Surrogate-model predictions

cubic SrTl(100) on orthorhombic BaPd(010) | ML-predicted r²SCAN+rVV10 | work of separation: 1.16 J/m2
Cmcm TiSi2(010) on I41/amd Sn(110) | ML-predicted r²SCAN+rVV10 | work of separation: 1.98 J/m2
trigonal HfS2(0001) on orthorhombic GdScO3(100) | ML-predicted r²SCAN+rVV10 | work of separation: 0.47 J/m2
TiSi2(021) (Cmcm) on cubic C(110) | ML-predicted r²SCAN+rVV10 (remark: this method failed a lab check: work of separation) | work of separation: 3.58 J/m2
Pnma LaBO3(101) on P43212 ZnP2(001) | ML-predicted r²SCAN+rVV10 | work of separation: 0.96 J/m2
CrSi2-type TaGe2(0001) on rhombohedral Bi4Te3(10-14) | ML-predicted r²SCAN+rVV10 (remark: this method failed a lab check: work of separation) | work of separation: 1.24 J/m2
F-43m ZrCoBi(110) on R-3 Ba2BiSbO6(10-14) | ML-predicted r²SCAN+rVV10 | work of separation: 2.08 J/m2
rutile-type IrO2(100) on cubic KCl(100) | ML-predicted r²SCAN+rVV10 (remark: this method failed a lab check: work of separation) | work of separation: 0.54 J/m2
P42/mnm MgF2(100) on Cmc21 Bi2SiO5(110) | ML-predicted r²SCAN+rVV10 | work of separation: 0.2 J/m2
inverse perovskite Ti3InN(100) on orthorhombic Ba3P4(100) | ML-predicted r²SCAN+rVV10 (remark: this method failed a lab check: work of separation) | work of separation: 2.55 J/m2
orthorhombic Pt2Ge3(100) on chalcopyrite AgAlTe2(103) | ML-predicted r²SCAN+rVV10 (remark: this method failed a lab check: work of separation) | work of separation: 1.51 J/m2
orthorhombic Pt2Ge3(100) on orthorhombic NiSi(011) | ML-predicted r²SCAN+rVV10 | work of separation: 2.56 J/m2
δ-MoN-type MoN(10−10) with a Ca(111) overlayer | ML-predicted r²SCAN+rVV10 (remark: this method has passed no lab check, and failed one on pairs that react) | work of separation: 2.35 J/m2
Pnma NiGe(001) on I4/mcm Mo5Si3(100) | ML-predicted r²SCAN+rVV10 | work of separation: 3.55 J/m2
Fdd2 PtF4(100) on Fm-3m K2Te(111) | ML-predicted r²SCAN+rVV10 | work of separation: 2.01 J/m2
rock salt-type LiF(110) with a Pt(001) overlayer | ML-predicted r²SCAN+rVV10 (remark: this method failed a lab check: a work of adhesion's change between two substrates) | work of separation: 0.6 J/m2
trigonal Ni2In3(01-11) on hexagonal Mg(0001) | ML-predicted r²SCAN+rVV10 | work of separation: 1.55 J/m2
orthorhombic CsCuO(100) on t-ZrO2(001) | ML-predicted r²SCAN+rVV10 | work of separation: 1 J/m2
P-6m2 TaN(10-11) on Fm-3m RbI(100) | ML-predicted r²SCAN+rVV10 (remark: this method failed a lab check: work of separation) | work of separation: 0.54 J/m2
orthorhombic ScSi(111) on tetragonal NbP(101) | ML-predicted r²SCAN+rVV10 | work of separation: 2.62 J/m2
tetragonal Ti5Se4(110) on rhombohedral Bi3Se4(0001) | ML-predicted r²SCAN+rVV10 | work of separation: 0.72 J/m2
P42/mnm TiO2(100) on R-3m Ba2PCl(10-14) | ML-predicted r²SCAN+rVV10 | work of separation: 0.93 J/m2
cubic ZrRh3(111) on SnSe(100) (Pnma) | ML-predicted r²SCAN+rVV10 (remark: this method failed a lab check: work of separation) | work of separation: 2.05 J/m2
I41/a CaZnF4(112) on R-3m YOF(0001) | ML-predicted r²SCAN+rVV10 | work of separation: 1.24 J/m2